# A fitted model's guesses for materials that may not exist

With ML-r²SCAN+rVV10, we obtain for the CuZn (110)/strontium oxide (110) interface (remark: this method failed a lab check) a work of separation of 1.38 J m-2. With ML-DFT (r2SCAN), we obtain for KPrSnSe3 in P3m1, no. 156 an ε_elec from r2SCAN of 7.52. Calculations on the (001) facet of Ti4NdC5 in I4/m, no. 87 with ML-DFT (r2SCAN) yield a surface energy per unit area of 1.33 J m-2. With ML-DFT (r2SCAN), we obtain for amorphous Zn44In31Sn25 oxide (remark: a learned potential made the glass) a static relative permittivity of 15.1. Calculations on BaMg(CO3)2 in R-3c, no. 167 with ML-DFT (r2SCAN) yield an ε_elec from r2SCAN of 2.70. Calculations on MgAuSn in F-43m, no. 216 with ML-DFT (r2SCAN) yield a bulk modulus K of 78 GPa. Calculations on the (110) surface of LiZn2GaS4 in Pmn21 with ML-RPBE yield a RPBE-calculated carbon adsorption energy ΔE_C* of 4.74 eV. Calculations on the (001) surface of CaAu8Zn4 in I4/mmm with ML-DFT (r2SCAN) yield an E_vac − E_F of 4.34 eV.